{"formula": "amorphous Zn0.89Zr0.11O0.184N0.617", "xc": "ML-r²SCAN", "remark": "a learned potential made the glass", "static dielectric constant": 16}
{"formula": "triclinic AlBiSiO5", "sg": "P-1, no. 2", "case": "calculated at 300 K", "xc": "ML-r²SCAN", "isotopically pure lattice thermal conductivity [W/(m K)]": 6}
{"formula": "Mn3Co5", "sg": "Cmmm", "xc": "ML-r²SCAN", "predicted band gap [eV]": 0.0}
{"formula": "Ba2OClF", "sg": "P3m1", "xc": "ML-r²SCAN+rVV10", "mean electron mass [m_e]": 0.6}
{"formula": "hexagonal Zn3Zr4(0001) surface", "sg": "P6/mmm, no. 191", "xc": "ML-r²SCAN", "surface energy [J/m2]": 1.8}
{"formula": "amorphous 45.4SiO2–22.7Sc2O3–31.9MgO (mol%)", "xc": "ML-r²SCAN", "remark": "a learned potential made the glass", "predicted gap with tail states [eV]": 4.3}
{"formula": "Li15Zn6NiRh2", "sg": "R-3m", "xc": "ML-r²SCAN", "plasma frequency [eV]": 4.7}
{"formula": "monoclinic RuHf2Si2", "sg": "C2/m, no. 12", "xc": "ML-r²SCAN", "predicted band gap [eV]": 0.0}
{"formula": "monoclinic V2Cd2O7(1 1 -1) surface", "sg": "C2/c, no. 15", "xc": "ML-r²SCAN", "ionization energy [eV]": 7.3}
{"formula": "cerium(001) deposited on B-ended titanium diboride (0001)", "xc": "ML-r²SCAN+rVV10", "remark": "this method failed a lab check", "work of separation [J/m²]": 5.1}
{"formula": "trigonal OsMgSrO6", "sg": "P312, no. 149", "case": "strontium interstitial (Sr_i)", "xc": "ML-HSE", "remark": "further charges may be stable", "transition level above valence band (+1/0) [eV]": 2.3}
{"formula": "monoclinic KLi3Sb2O5", "sg": "Cm, no. 8", "xc": "ML-HSE", "predicted band gap [eV]": 4.0}
{"formula": "amorphous Sn42In32Hf19W7 oxide", "xc": "ML-r²SCAN with HSE06's shift", "remark": "a learned potential made the glass; this method failed a lab check", "predicted Tauc gap [eV]": 3.2}
{"formula": "amorphous 23.5Nb2O5–46.9TiO2–29.6ZrO2 (mol%)", "xc": "ML-r²SCAN with HSE06's shift", "remark": "a learned potential made the glass; this method failed a lab check", "predicted Tauc gap [eV]": 4.2}
{"formula": "La7YGa24", "sg": "P-1", "xc": "ML-GGA-PBEsol", "energy of formation [eV/atom]": -0.6}
{"formula": "LiPb(10-11) [R-3m] contact to aluminum fluoride (11-20) [R-3c]", "xc": "ML-r²SCAN+rVV10 with HSE06 band edges", "remark": "this method failed a lab check", "electron barrier [eV]": 2.0}